Machine-learning estimates, not calculations

ML-estimated DFT-HSE06 gives the S–Mn complex (S_O–Mn_Hf) in monoclinic HfO2 a binding energy (positive if they attract) (Mn_Hf(-3) + S_O(0) → Mn_Hf–S_O(-3)) of 1.12 eV.
ML-predicted DFT-HSE06 predicts that the Sc–Mg complex (Sc_Si–Mg_C) in 4H-SiC (space group P63mc) has a binding energy (positive if they attract) (Fermi level at the valence band's top) of 1.97 eV.
ML-DFT-HSE06 predicts that As on C's site next to Ga on C's site in C (space group Fd-3m) has a binding energy (positive if they attract) (As_C(+1) + Ga_C(+1) → As_C–Ga_C(+2)) of 0.09 eV.
surrogate DFT-HSE06 predicts that As on O's site next to a vacancy of O in HfSiO4 (space group I41/amd) (remark: shallow levels aren't counted) has a transition level below conduction band (+3/+2) of 5.27 eV.
estimated DFT-HSE06 predicts that interstitial In next to interstitial Mn in bixbyite In2O3 (space group Ia-3) has a binding energy (positive if they attract) (In_i(+3) + Mn_i(+1) → In_i–Mn_i(+4)) of -0.66 eV.
ML-estimated DFT-HSE06 predicts that an Al-vacancy complex (V_Si–Al_Si) in Si-I has a binding energy (positive if they attract) (between neutral defects) of 1.76 eV.
ML-DFT-HSE06 gives the Li–As complex (Li_Al–As_Al) in corundum (Al2O3) a binding energy (positive if they attract) (As_Al(0) + Li_Al(-2) → As_Al–Li_Al(-2)) of 0.22 eV.
ML-predicted DFT-r2SCAN gives Se interstitial migration in wurtzite GaN (+2 charge state) a migration barrier of 1.17 eV.
estimated DFT-HSE06 predicts that the N–Ba complex (N_i–Ba_Zr) in monoclinic ZrO2 (space group P21/c) has a binding energy (positive if they attract) (Ba_Zr(-2) + N_i(+2) → Ba_Zr–N_i(0)) of 1.58 eV.
surrogate DFT-r2SCAN predicts that Ga-vacancy-assisted migration of Ga-site Ge in zinc-blende GaSb (neutral) has a migration barrier of 1.55 eV.
surrogate DFT-HSE06 gives the Sn–F complex (Sn_Ti–F_O) in anatase (TiO2) a binding energy (positive if they attract) (F_O(+1) + Sn_Ti(0) → F_O–Sn_Ti(+1)) of -0.03 eV.
ML-DFT-HSE06 gives Ge on Al's site next to N on Al's site in wurtzite AlN (space group P63mc) a binding energy (positive if they attract) (Ge_Al(-1) + N_Al(-2) → Ge_Al–N_Al(-3)) of 1.99 eV.
ML-DFT-HSE06 gives the S–Mo complex (S_O–Mo_Ga) in beta-Ga2O3 (space group C2/m) a binding energy (positive if they attract) (Mo_Ga(+2) + S_O(0) → Mo_Ga–S_O(+2)) of -0.12 eV.
ML-DFT-HSE06 predicts that the Mn–Ti complex (Mn_i–Ti_Hf) in HfZrO4 (space group Pc) (ordered arrangement of the alloy atoms) has a binding energy (positive if they attract) (Fermi level at the conduction band's bottom) of 0.05 eV.
surrogate DFT-HSE06 predicts that the Mg–Al complex (Mg_Ga–Al_Ga) in zinc-blende GaAs (space group F-43m) has a binding energy (positive if they attract) (Al_Ga(0) + Mg_Ga(-1) → Al_Ga–Mg_Ga(-1)) of -0.01 eV.
estimated DFT-HSE06 gives the O–Ca complex (O_P–Ca_In) in zinc-blende InP (space group F-43m) a binding energy (positive if they attract) (Fermi level at the conduction band's bottom) of 0.98 eV.
surrogate DFT-r2SCAN predicts that Ta-vacancy-assisted migration of Ta-site C in bcc Ta has a migration barrier of 1.45 eV.
ML-DFT-HSE06 predicts that Sn interstitial migration in zinc-blende ZnSe (neutral) has a migration barrier of 0.71 eV.
ML-estimated DFT-HSE06 gives the vacancy–Mg complex (V_Si–Mg_Si) in α-quartz SiO2 (space group P3221) (remark: shallow levels aren't counted) a transition level above valence band (0/-1) of 2.92 eV.
surrogate DFT-HSE06 gives the Li–F complex (Li_i–F_Si) in zinc-blende SiGe (ordered arrangement of the alloy atoms) (remark: shallow levels aren't counted) a transition level above valence band (0/-1) of 0.99 eV.
ML-predicted DFT-HSE06 gives the Si–Nb complex (Si_Zn–Nb_Zn) in InGaZnO4 (space group P2/m) (ordered arrangement of the alloy atoms) (remark: shallow levels aren't counted) a transition level above valence band (+4/+3) of 2.08 eV.
ML-DFT-HSE06 predicts that the Li–La complex (Li_i–La_Sc) in cubic Sc2O3 (remark: shallow levels aren't counted) has a transition level above valence band (+1/-1) of 5.26 eV.